Learned estimates of DFT results for materials that may not exist (not simulated directly):

formula  space group  method  predicted band gap [eV]
Li4CoFeS4  #1  ML-GW (G0W0@HSE06)  2.2
Tc4AgSn2Br13  #36  ML-DFT-HSE06  2.1
Ba7SiNi14Ge7Se30  #12  ML-DFT-HSE06  1.4
Cs10Rb5U3Pa2Se20  #83  ML-DFT-HSE06  1.7
C6H6CuN8O4  #14  ML-DFT-HSE06  3.9
TlHg7H9O9F8  #164  ML-G0W0 with spin-orbit coupling  2.7
ScCr5Al6O18  #131  ML-DFT-HSE06  4.2
CaP2  #33  ML-DFT-HSE06  1.8
GeH6SrN2O10Tc2  #2  ML-DFT-HSE06  4.4
SOF2  P21/c  ML-DFT-HSE06  6.9
Ag2CoGaF7  #74  ML-DFT-HSE06  3.1
Na15Mg4Al7Sn4O30  #1  ML-DFT-HSE06  4.5